The (001) surface of Mg2C3 (space group C2/m) was studied in ML-r²SCAN, where its estimated E_gap at the surface equals 1.8 eV. The (0 0 1) surface of Mg3Hf2CeN6 (space group C2/m, #12) was studied in ML-r²SCAN, where its estimated E_gap at the surface equals 1.2 eV. Within ML-r2SCAN+U, the (1 1 0) surface of PtCO3 (space group Pbcn, #60) is found to have an estimated E_gap at the surface of 1.0 eV. Within ML-r²SCAN, the (1 1 0) surface of Sb12HfO20 (space group P23, #195) is found to have an estimated E_gap at the surface of 2.9 eV. Within ML-r²SCAN, the (0 0 1) surface of Y2MoO6 (space group P212121, #19) is found to have an estimated E_gap at the surface of 2.8 eV. Within ML-r²SCAN, the (100) surface of Bi2Si2O7 (space group C2/m) is found to have an estimated E_gap at the surface of 2.6 eV. Within ML-r2SCAN+rVV10, the (1 0 1) surface of Cs2WS4 (space group Pnma, #62) is found to have an estimated E_gap at the surface of 2.0 eV. Within ML-r²SCAN, the (1 0 0) surface of Cs2Ni3Se4 (space group Ibam, #72) is found to have an estimated E_gap at the surface of 0.5 eV.